Properties predicted by machine learning for known or invented materials

ML-r²SCAN with hybrid band edges run on amorphous Hf0.9Al0.1O1.19N0.51 on a WSe2 monolayer substrate (remark: a learned potential made the glass; this method failed a lab check) finished: conduction-band offset (insulator minus the semiconductor) = 1.2 eV
ML-r²SCAN with hybrid band edges run on amorphous Al0.9In0.1N on a GaN substrate (remark: a learned potential made the glass; this method failed a lab check) finished: conduction-band offset (insulator minus the semiconductor) = 0.5 eV
ML-r²SCAN with hybrid band edges run on amorphous Sn0.8Pr0.2O1.9 on a GaN substrate (remark: a learned potential made the glass; this method failed a lab check; 4f levels left out) finished: conduction-band offset (insulator minus the semiconductor) = -0.8 eV
ML-r²SCAN with hybrid band edges run on amorphous ScO0.6N0.6 on a WS2 monolayer substrate (remark: a learned potential made the glass; this method failed a lab check) finished: conduction-band offset (insulator minus the semiconductor) = 1.6 eV